# Learned estimates of DFT results for known or invented materials (not first-principles results)

TlCrCl4 (#15) was studied in ML-r2SCAN+rVV10, where its energy of formation equals -1.4 eV/atom.
Within ML-r2SCAN+rVV10, a (10-10)-oriented surface of Ti9Al3N2 (#164) is found to have a surface energy of 2.3 J/m2.
Ba2Ir2Ru3Ga (#8) was studied in ML-r2SCAN, where its predicted band gap equals 0.0 eV.
Within ML-r2SCAN, a neutral In vacancy in In3Sn5 (Cmcm) (In-rich) is found to have a defect formation energy of 0.2 eV.
Within ML-r2SCAN, amorphous Sb35Ge45Te20 (remark: a learned potential made the glass) is found to have a static dielectric constant of 35.
HfNi2Si2 deposited on InP(001) was studied in ML-r2SCAN with HSE06 band edges (remark: this method failed a lab check), where its electron barrier equals 0.4 eV.
O migration by the vacancy mechanism in C9H7IN2O (P-1) (charge: -2, path: the easiest) was studied in ML-r2SCAN on a learned potential's paths, where its migration barrier equals 1.1 eV.
Within ML-r2SCAN, Ge18Se32Te50 glass (remark: a learned potential made the glass) is found to have a static dielectric constant of 18.
Within ML-r2SCAN, Co2Si on diamond(001) is found to have an interface energy of 4.1 J/m².
Within ML-r2SCAN+rVV10, LiInSnO4 (#74) is found to have a hole mass of 2.7 m_e.
the Td-MoTe2/ZrSe3 monolayer contact was studied in ML-r2SCAN+rVV10 with HSE06 band edges (remark: this method failed a lab check), where its electron barrier equals 0.4 eV.
Within ML-r2SCAN, Zr2Co2Cu (#71) is found to have a shear modulus of 41 GPa.
Within ML-HSE06, Ge31Se26Si18Te25 glass (remark: a learned potential made the glass) is found to have a predicted gap without tail states of 1.7 eV.
Within ML-r2SCAN, AgAuAl2Te4 (#121) (temp. 300 K) is found to have an isotopically pure lattice thermal conductivity of 0.7 W/(m K).
Within ML-r2SCAN+rVV10, a film of Bi12SiO20(110) [I23] on CdF2(110) [Fm-3m], fit 2 (remark: this method failed a lab check) is found to have a work of separation of 0.9 J/m².
Fd-3m LuRh2(111) on F-43m ZnSe(110) was studied in ML-r2SCAN+rVV10 (remark: this method failed a lab check), where its work of separation equals 2.0 J/m².
Within ML-r2SCAN, Nb6BC (#164) is found to have a predicted band gap of 0.0 eV.
Dy7ZrBi8 (#29) was studied in ML-r2SCAN+rVV10 (remark: without LO-TO splitting), where its top optical phonon equals 161 cm-1.
A neutral Se vacancy in KLaFeSe3 (#63) (Se-rich conditions) was studied in ML-r2SCAN+rVV10, where its defect formation energy equals 3.5 eV.
Within ML-r2SCAN+rVV10, a film of GeO2(101) [P42/mnm] on LaCuOSe(101) [P4/nmm], fit 3 (remark: this method failed a lab check) is found to have a work of separation of 1.0 J/m².
CaNb2O6(100) [Pbcn] on top of InN(11-20) [P63mc] was studied in ML-r2SCAN+rVV10 with HSE06 band edges, where its valence offset (film less substrate) equals -1.9 eV.
Y3Fe4Rh2Ge2P4 (#160) was studied in ML-r2SCAN, where its predicted band gap equals 0.0 eV.
A (102)-oriented surface of CuAl2PH4 (#121) was studied in ML-r2SCAN, where its surface energy equals 0.5 J/m2.
A (110)-oriented surface of Mg2CaF6 (#136) was studied in ML-r2SCAN+U, where its ionization energy equals 8.9 eV.